Estimates for ideal, clean interfaces

crystal & theory & remark & work of separation [J/m^2] \\
\hline
film of Ni3Ge(111) (Pm-3m) on TbHg(100) (Pm-3m) & ML-r2SCAN+rVV10 & - & 3.23 \\
R-3m RbLaS2(10-14) on Immm RbO(001) & ML-r2SCAN+rVV10 & - & 0.22 \\
TiN(001) on top of CrB-type TaB(111) & ML-r2SCAN+rVV10 & this method has passed no lab check, and failed one on pairs that react & 2.4 \\
film of KZnF3(100) (Pm-3m) on RbTmS2(0001) (R-3m) & ML-r2SCAN+rVV10 & - & 0.39 \\
film of Sb2Te(0001) (P-3m1) on Li3P(0001) (P6_3/mmc) & ML-r2SCAN+rVV10 & this method failed a lab check: work of separation & 0.48 \\
film of PaIr3(100) (Pm-3m) on CaMg2Bi2(0001) (P-3m1) & ML-r2SCAN+rVV10 & this method failed a lab check: work of separation & 2.67 \\
Ru(0001) on top of Pb-terminated tetragonal perovskite-type PbTiO3(100) & ML-r2SCAN+rVV10 & this method failed a lab check: a work of adhesion's change between two substrates & 1.13 \\
Cmcm Pd3Te2(010) on R-3c LaCuO3(10-14) & ML-r2SCAN+rVV10 & - & 1.32 \\